Estimates, from a fitted model

For each compound: ML-estimated atomic volume [Å³]; ML-estimated melting point T_m [kelvin]
RbRhPb3O6: 17.04, 1179
Fe3Ag2P4O14: 11.67, 1205
SbTlS4: 25.4, 769
Ca2InB2F13: 13.16, 804
NaZrFe2O7: 11.65, 1424
Ba0.7Sr0.3HfGe2O7: 14.83, 1864
B20N3: 6.99, 2202
SiMo2H4O10: 11.50, 721
H21AsN21O (R3): 9.41, 327
Rb2TmCl4: 33.5, 935
BaMnIr2O6: 12.84, 1561
K2Tl3BH8: 17.27, 530
La3Y15Ti5O37: 13.70, 2389
FeH3: 5.73, 793
Ag4BrF: 18.48, 881
Tm5TlS8 (Pc): 23.3, 1736
W3C10Br2O12: 17.63, 777
SrCINO (Pnma): 21.5, 947
Rb2TiF6: 16.41, 849
NaVH6C3O7: 9.91, 651
SnF12PtI4Cl6: 21.3, 437
Yb5Ge3.95Si0.05: 23.5, 1441
Lu2Be2GeO7: 10.64, 1990
NaCrMo2O8: 13.99, 1313